Estimated by a model fitted to DFT

Task: estimate the ML-r²SCAN+rVV10 result for a film of CuAu(110) on K2SnCl6(110) (remark: this method failed a lab check: work of separation).
Answer: work of separation 0.4 J/m²

Q: What does ML-r²SCAN+rVV10 give for a film of Nb3B4(001) on In(110)?
A: The work of separation is 2.6 J/m².

Task: estimate the ML-r²SCAN+rVV10 result for P6/mmm LaZn5(0001) on I4/mmm NbGa3(001).
Answer: work of separation 2.8 J/m²

Task: estimate the ML-r²SCAN+rVV10 result for a film of Ta2Si(101) on TbHg(100).
Answer: work of separation 3 J/m²

Task: estimate the ML-r²SCAN+rVV10 result for a film of RhSi(111) on DyH2(111).
Answer: work of separation 3 J/m²

Task: estimate the ML-r²SCAN+rVV10 result for P42/mnm Ti2N(210) on Cmcm ScGe2(010).
Answer: work of separation 3.5 J/m²

Task: estimate the ML-r²SCAN+rVV10 result for a film of Sn(100) on Mg2PN3(100) (remark: this method failed a lab check: work of separation).
Answer: work of separation 0.8 J/m²

Q: What does ML-r²SCAN+rVV10 give for Fd-3m ZnAl2O4(110) on F-43m CuBr(110)?
A: The work of separation is 0.8 J/m².